These calculated values have been blurred a little, so none is exact

crystal  space group  case  functional  remark  result
theta-Al2O3  C2/m  Al monovacancy in the first coordination shell of the Mg_Al substitutional defect  approximate HSE06  the host may rearrange around Mg_Al–v_Al(+1); Mg_Al–v_Al can rearrange into a lower defect; the host may rearrange around v_Al(+1)  defect-pair binding energy for Mg_Al(0) + v_Al(+1) → Mg_Al–v_Al(+1) 0.32 eV
polar orthorhombic HfO2  -  F occupying one O site immediately neighbouring Sr on the Hf sublattice  approximate HSE06  -  binding energy (positive if they attract) (F_O(-1) + Sr_Hf(-2) → F_O–Sr_Hf(-3)) 0.36 eV
wurtzite AlN  -  single Zr atom replacing Al as a nearest neighbour of a single N interstitial  approximate HSE06  -  energy gain upon Zr_Al(+1) + N_i(-1) → Zr_Al–N_i(0) 1.98 eV
3C-SiC  -  one P atom in place of a host Si atom and a vacancy on the C sublattice on neighbouring sites  approximate HSE06  -  binding energy (positive if they attract) (Fermi level at the conduction band's bottom) 1.16 eV